Surrogate-model predictions

Within ML-r2SCAN+rVV10, NiAl(110) [Pm-3m] on V3S(110) [I-42m] is found to have a work per unit area to separate the interface into two free surfaces of 2.83 J/m².
Within ML-r2SCAN+rVV10, Ta2N(11-2-1) [P-31m] on Li(110) [Im-3m] is found to have a work per unit area to separate the interface into two free surfaces of 2.33 J/m².
Within ML-r2SCAN+rVV10, C2/m CuAl(10-1) on Pnma Ca2Sn(001) (remark: this method failed a lab check: work of separation) is found to have a work per unit area to separate the interface into two free surfaces of 1.73 J/m².
LiTl(110) [Pm-3m] on GaN(110) [F-43m] was studied in ML-r2SCAN+rVV10 (remark: this method failed a lab check: work of separation), where its work per unit area to separate the interface into two free surfaces equals 1.42 J/m².